These calculated values have been blurred a little, so none is exact

Compound & Space group & System & Theory & Remark & Result \\
\hline
zinc-blende ZnSe & - & interstitial Sn atom, q = 0 & approximate r2SCAN & - & migration energy (in all three dimensions) 0.22 eV \\
SiC & - & B atom at an interstitial site with charge +3, 3C & approximate HSE06 & - & long-range migration barrier (in all three dimensions) 2.79 eV \\
BN & F-43m & F migration by the interstitial mechanism, zinc-blende, charge -1 & approximate HSE06 & r2SCAN's barrier changed by -0.42 eV from the smaller supercell to the larger, so it may not be converged in the cell's size & migration energy (in all three dimensions) 1.31 eV \\
zinc-blende GaP & - & +1 state of Co in interstitial configuration, unpaired electrons: 2 & approximate r2SCAN & - & hopping barrier for long-range diffusion (in all three dimensions) 0.29 eV \\
SiGe & - & Sn on interstitial sites in the 0 charge state, ordered zinc-blende & approximate r2SCAN & - & long-range migration barrier (in all three dimensions) 0.95 eV \\
Pt & - & Ge_Pt-V_Pt pair, fcc & approximate r2SCAN & - & hopping barrier for long-range diffusion (in all three dimensions) 0.97 eV \\
Y3Al5O12 & Ia-3d & +1 state of Li interstitial, garnet & approximate r2SCAN & - & long-range migration barrier (in all three dimensions) 0.14 eV \\
Si & - & diffusing Ca interstitials, q = +2, diamond-cubic & approximate r2SCAN & - & rate-limiting migration barrier (in all three dimensions) 1.73 eV \\